Estimated by a model fitted to DFT

Crystal	Space group	System	Functional	Remark	Result
C-type Sc2O3	-	Ge substitutional on Sc paired with a Zn substitutional on Sc	ML-predicted HSE06	shallow levels aren't counted	(0/2−) transition level above the valence band 4.21 eV
diamond cubic Si	Fd-3m	Cl on Si's site next to Sn on Si's site	estimated HSE06	-	binding energy of the complex (Cl_Si (q = +2) + Sn_Si (q = 0) ⇌ (Cl_Si-Sn_Si) (q = +2), positive if bound) 0.5 eV
InGaZnO4	P2/m	B substitutional on In paired with an In vacancy defect, compositionally ordered alloy	ML-estimated HSE06	-	binding energy of the complex (neutral pair from neutral constituents, positive if bound) 0.74 eV
BN	F-43m	F on N's site next to a vacancy of B	estimated HSE06	shallow levels aren't counted	(2+/+) double donor level above the valence band 0.19 eV
Ga2O3	C2/m	interstitial Mn diffusion, β-phase, net charge 0	ML-r²SCAN	-	migration barrier 0.23 eV
monoclinic HfO2	-	As substitutional on Hf paired with a Sc substitutional on Hf	ML-predicted HSE06	shallow levels aren't counted	(+/0) donor level above the valence band 0.5 eV
ZnO	-	C substitutional on O paired with a Si substitutional on O	ML-predicted HSE06	shallow levels aren't counted	(+/0) donor level above the valence band 1.57 eV
YOF	R-3m	Mn migration by the interstitial mechanism, rhombohedral, charge 0	surrogate r²SCAN	-	migration barrier 2.03 eV